Provenance: each value below was estimated by a machine-learned model emulating the named method, and none was calculated or measured. Some random noise has been added.

With ML-DFT-HSE06, the pair binding energy (energy cost of separating the pair) for neutral pair from neutral constituents for a Cl–S defect pair (Cl$_{i}$–S$_{i}$) in monoclinic zirconia (P2$_{1}$/c, #14) is about 1.5 eV.
For an interstitial manganese atom bound to the vacancy-centred Se3V cluster in diamond-cubic Ge (Fd-3m), the ML-DFT-HSE06 interstitial binding energy (relative to the existing neutral cluster and a distant neutral interstitial, positive if bound) is 2.1 eV.
The ML-DFT-r2SCAN value of the segregation energy per dopant atom for YZn on Si(110) with the Cu_i defect at the interface (remark: an idealized interface) is -1.31 eV.
This section concerns carbon at an interstitial site at the Si(100) face beneath a layer of a-Al0.6Ti0.4O1.7 (remark: an idealized interface; a learned potential made the glass), whose segregation energy (minimum dopant energy over interface sites minus its energy within the semiconductor) in ML-DFT-r2SCAN is -1.2 eV.
The ML-DFT-r2SCAN functional places the segregation energy per dopant atom for ScIn3 on SiGe(100) with aluminum on the Si sublattice at the interface (remark: an idealized interface) at -1.55 eV.
